| crystal | symmetry | system | functional | remark | result |
|---|---|---|---|---|---|
| Cd7P10 | Fdd2, no. 43 | P interstitial | ML-hybrid DFT (HSE06) | further charges may be stable | (0/−) thermodynamic transition level above the valence band edge 1.1 eV |
| In0.1875Ga0.8125As0.25Sb0.75/Hg0.0625Zn0.125Cd0.8125Se on GaSb(001) | - | - | ML-HSE06 + spin-orbit coupling | this method failed a lab check | valence band step from Hg0.0625Zn0.125Cd0.8125Se to In0.1875Ga0.8125As0.25Sb0.75 1.2 eV |
| Fm-3m RbF(100) on P-3m1 HfSe2(0001) | - | - | ML-r2SCAN+rVV10 with HSE06 band edges | - | valence band step from HfSe2 to RbF -1.7 eV |
| InAs(110)/V2AlC interface | - | - | ML-DFT (r2SCAN) | - | areal energy density of the interface 0.7 J m-2 |